ML-r2SCAN+rVV10 with HSE06 band edges gives P63mc CdS(10-10) on R-3c AlF3(01-12) a hole barrier from CdS into AlF3 of 5.60 eV.
ML-r2SCAN+rVV10 with HSE06 band edges predicts that P63/mmc CuScO2(10-10) on Ia-3 Tm2O3(110) (remark: 4f levels left out) has a hole barrier from CuScO2 into Tm2O3 of 1.65 eV.
ML-r2SCAN+rVV10 with HSE06 band edges predicts that P-4m2 HgCdTe2(100) [zincblende (110)] on Fm-3m PbS(111) has a hole barrier from HgCdTe2 into PbS of -0.60 eV.
ML-r2SCAN+rVV10 with HSE06 band edges predicts that a film of KZnF3(110) on RbHoS2(0001) (remark: 4f levels left out) has a hole barrier from KZnF3 into RbHoS2 of -5.46 eV.
ML-r2SCAN+rVV10 with HSE06 band edges predicts that a film of Nb2O5(100) on CuInSe2(110) has a hole barrier from Nb2O5 into CuInSe2 of -3.15 eV.
ML-r2SCAN+rVV10 with HSE06 band edges predicts that a film of SrO(100) on BaAl2O4(10-10) has a hole barrier from SrO into BaAl2O4 of 0.88 eV.
ML-r2SCAN+rVV10 with HSE06 band edges gives a film of Bi2O2Se(103) on TlBiTe2(0001) a hole barrier from Bi2O2Se into TlBiTe2 of -1.15 eV.
ML-r2SCAN+rVV10 with HSE06 band edges gives a film of MgBr2(0001) on KAgO(110) a hole barrier from MgBr2 into KAgO of -3.68 eV.